These notes report only estimates from a machine-learned model of what the named methods would give, not calculations or measurements. Some random noise has been added.

System: the Ta(Ge)–As(Ge) complex in zinc-blende GeSi (long-range-ordered alloy); functional: ML-predicted HSE06 hybrid DFT; binding energy (positive if they attract) (between neutral defects): 0.29 eV.
The ML-predicted HSE06 hybrid DFT functional places the incremental binding energy (separate cluster and interstitial minus the combined complex, all neutral) for the defect in diamond cubic Si (Fd-3m) made by adding an extra Hf atom between lattice sites to the dopant-decorated vacancy B4V at 5.2 eV.
The binding energy for neutral defects (> 0 is attractive) that ML-predicted HSE06 hybrid DFT assigns to B on Si's site next to interstitial Pd in zinc-blende SiGe (F-43m, an ordered alloy) is 0.86 eV.
Estimated trap binding energy (last interstitial only, all species neutral, positive if trapped) for diamond cubic Si (Fd-3m) containing an extra W atom between lattice sites attached to a vacancy decorated with one S on adjacent substitutional sites (ML-predicted HSE06 hybrid DFT): 2.7 eV.
This section concerns a cluster of one C and three As substituted next to a vacancy in Si, whose total neutral-cluster binding energy in ML-predicted HSE06 hybrid DFT is 6.0 eV.
For Pd on Si's site next to interstitial Zn in diamond cubic Si (Fd-3m), ML-predicted HSE06 hybrid DFT gives the binding energy (positive if they attract) (between neutral defects) as about 2.3 eV.
